- C4ScV3 in R-3m, no. 166, (21-34) slab: ML-DFT-r2SCAN work function Φ 3.86 eV
- Th3Si4Ge2W3 in Pnma, (100) surface: ML-r2SCAN+rVV10 work function Φ 4.00 eV
- Zr5Ga2Sb2 in Cmce, (110) surface: ML-DFT-r2SCAN work function Φ 4.05 eV
- Mg11Sb3 in Immm, no. 71, (1 2 3) slab: ML-DFT-r2SCAN work function Φ 3.70 eV
- Pr3GaC in Pm-3m, (111) surface: ML-r2SCAN+rVV10 work function Φ 3.14 eV
- AlCo2La in Pmmn, no. 59, (0 1 2) slab: ML-DFT-r2SCAN work function Φ 3.48 eV
- Ga2Ir2Tb in P4/nmm, no. 129, (2 0 1) slab: ML-DFT-r2SCAN work function Φ 4.12 eV
- YNiHf in Pnma, (101) surface: ML-DFT-r2SCAN work function Φ 3.11 eV
- CaSi in Pnma, no. 62, (0 1 0) slab: ML-DFT-r2SCAN work function Φ 2.69 eV
- Fe2GaSi in P4/mmm, no. 123, (1 1 0) slab: ML-DFT-r2SCAN work function Φ 4.72 eV
- In3Sc2 in P-3m1, no. 164, (01-11) slab: ML-DFT-r2SCAN work function Φ 3.90 eV
- Nb3Si10Ta3 in C2/m, no. 12, (0 0 1) slab: ML-DFT-r2SCAN work function Φ 4.17 eV